Neural-network predictions

ScVRhIr [F-43m] | ML-r²SCAN | ε_1 at 633 nm 0
TiRu3 [Pm-3m] | ML-r²SCAN | ε_1 at 633 nm -6
LiNbAgS3 [C2/m] | ML-r²SCAN | ε_1 at 633 nm 9
YNb11 [I41/amd] | ML-r²SCAN | ε_1 at 633 nm -6
TiNb6Ir5PtRh [P1] | ML-r²SCAN | ε_1 at 633 nm 7
Hf2Si2Cu2InAl [P-4m2] | ML-r²SCAN | ε_1 at 633 nm 7
Co4Pb3Al [P4/mmm] | ML-r²SCAN | ε_1 at 633 nm 0
Tb2PtAl4Si2 [I4/mmm] | ML-r²SCAN | ε_1 at 633 nm 7
Ba2Co4AgGa3 [P-4m2] | ML-r²SCAN | ε_1 at 633 nm -3
Hf4Mo5 [I4/mmm] | ML-r²SCAN | ε_1 at 633 nm 0
PtBe4Al [P-6m2] | ML-r²SCAN | ε_1 at 633 nm 8
Au3GaSb [P21/m] | ML-r²SCAN | ε_1 at 633 nm -11
RuGa15Si8Te8 [C2] | ML-r2SCAN+rVV10 | ε_1 at 633 nm 14
Pt3PdBi4 [P2/m] | ML-r²SCAN | ε_1 at 633 nm -15
GeTiZnAg [Pmmm] | ML-r²SCAN | ε_1 at 633 nm 4
ScGaS2 [I4/mcm] | ML-r²SCAN | ε_1 at 633 nm 10
Sn14Bi4As3Se12 [R-3m] | ML-r2SCAN+rVV10 | ε_1 at 633 nm 7
Sc4Nb2RuAu [P2] | ML-r²SCAN | ε_1 at 633 nm -3
Ba3Y3ScTe8 [R-3m] | ML-r2SCAN+rVV10 | ε_1 at 633 nm 7
DySc6Ge6 [P6/mmm] | ML-r²SCAN | ε_1 at 633 nm 5
Ca2Mn3Cu2 [Pnma] | ML-r²SCAN | ε_1 at 633 nm -5
LaNi3InAl [P2/m] | ML-r²SCAN | ε_1 at 633 nm -4
Li2Tl2InCu4Pt3 [P-42m] | ML-r²SCAN | ε_1 at 633 nm -9
Sr2Ir2AlSi [P4mm] | ML-r²SCAN | ε_1 at 633 nm 0